Neural-network predictions for known or invented materials.

formula & space group & system & functional & remark & result \\
\hline
Yb3Ge5 on InGaAs2(110) & - & - & ML-r2SCAN & - & interfacial energy γ 0.12 J/m^2 \\
PbGa$_4$O$_7$ & Pmn2$_1$ & - & ML-r2SCAN & - & ε$_∞$ (r2SCAN) 3.53 \\
CaZrN$_2$ & P4/nmm & Li$_{\mathrm{Ca}}$ center & ML-HSE06 & further charges may be stable & E(0/−) - E$_{VBM}$ 0.01 eV \\
Mg3BN & P-3m1 & - & ML-r2SCAN & - & estimated band-gap energy 0.00 eV \\
(W,Ba)O$_x$-inserted amorphous SiO$_2$/HfO$_2$ (inserted cations: 75% W, 25% Ba) & - & - & ML-r2SCAN & a learned potential made the glass; this method failed a lab check; the HfO2 is largely crystalline & shift in threshold voltage -0.631 V \\
TiPdGe on SiGe(110) & - & - & ML-r2SCAN & - & interfacial energy γ 0.86 J/m^2 \\
amorphous Te$_{0.75}$Ge$_{0.2}$Sc$_{0.05}$ & - & - & ML-r²SCAN+rVV10 & a learned potential made the glass & Young's modulus of elasticity 20.9 GPa \\
NaLiZn$_2$Mo$_3$O$_{12}$ & P2$_1$/c & - & ML-r2SCAN & - & m$_h$* 8.1 m0 \\
Pd6SnBi & P4/mmm & - & ML-r2SCAN & - & bulk modulus 155 GPa \\
K$_2$NiGeC$_2$O$_8$ & R$\bar{3}$m & - & ML-r2SCAN & - & m$_h$* 3.4 m0 \\
PdCu$_3$/InGaP$_2$(001) contact & - & - & ML-r²SCAN with HSE06 band edges & this method failed a lab check & n-SBH 0.88 eV \\
MnNBr & Pmmn & - & ML-r2SCAN & - & orientation-averaged linear expansion coefficient α(300 K) 15.4 ×10⁻⁶ K⁻¹ \\
SrZn$_3$O$_4$ & Cm & Zn$_{\mathrm{i}}$ center & ML-DD-RSH-CAM & further charges may be stable & E(+/0) - E$_{VBM}$ 4.10 eV \\
Ca(110)/BaMgF$_4$(010) & - & - & ML-r²SCAN+rVV10 & this method failed a lab check & interfacial work of separation 0.54 J/m^2 \\
Nb$_2$ReRu & Fm$\bar{3}$m & - & ML-r2SCAN & - & rigidity modulus 103 GPa \\
CoIr3 & Pm-3m & (111) surface & ML-RPBE & - & RPBE E$_{ad}$(OH) 0.43 eV \\
LiMnRhO$_4$ & P3$_1$21 & - & ML-r²SCAN+U & - & m$_h$* 5.7 m0 \\
Ba8Hf5HgH16O36 & P-1 & - & ML-r²SCAN0 & - & electronic dielectric constant 2.87 \\
RhGe$_{16}$F$_{31}$ & P1 & - & ML-r2SCAN & - & rigidity modulus 7.4 GPa \\
CeAuGa$_3$ & I4mm & - & ML-HSE06 & - & estimated band-gap energy 0.00 eV \\
Ba4GdLuAl2S10 & P-1 & - & ML-r²SCAN and r²SCAN+rVV10 & - & static dielectric constant κ 12.9 \\
double-layer AcTe$_2$Se & - & - & ML-r²SCAN+rVV10 & this method failed a lab check & work of adhesion 0.361 J/m^2 \\
Na$_5$LaB$_{10}$Ir$_{10}$ & I4/mmm & - & ML-r2SCAN & without LO-TO splitting & top zone-centre optical mode 825 cm-1 \\
amorphous zinc-silicon (10 at.% Zn and 90 at.% Si) & - & - & ML-r²SCAN+rVV10 & a learned potential made the glass & formation energy 0.21 eV atom⁻¹ \\
NaAgH$_8$N$_8$O$_2$ & P$\bar{1}$ & - & ML-HSE06 & - & estimated band-gap energy 4.24 eV \\
TaRh4Zn3 & P4/mmm & neutral Zn vacancy, Zn-rich & ML-r2SCAN & - & formation energy 2.26 eV \\
MgCa5Ti12O30 & Pm & - & ML-r2SCAN & - & rigidity modulus 62 GPa \\
TiV6Nb5 & Cmmm & - & ML-r2SCAN & - & rigidity modulus 34.8 GPa \\
Ca$_3$PtNb$_8$ & R$\bar{3}$m & - & ML-r2SCAN & - & estimated band-gap energy 0.00 eV \\
amorphous Al41Sc32Si27 oxide & - & - & ML-r2SCAN & a learned potential made the glass & formation energy -3.24 eV atom⁻¹ \\
KPuO(AsO4) & C2/c & - & ML-r2SCAN & - & m$_h$* 4.5 m0 \\
Zn0.4375Mg0.5625S/Zn0.75Mg0.25S0.75Te0.25 on GaAs(001) & - & - & ML-HSE06+SOC & this method failed a lab check & valence band offset of Zn$_{0.4375}$Mg$_{0.5625}$S with respect to Zn$_{0.75}$Mg$_{0.25}$S$_{0.75}$Te$_{0.25}$ -1.19 eV \\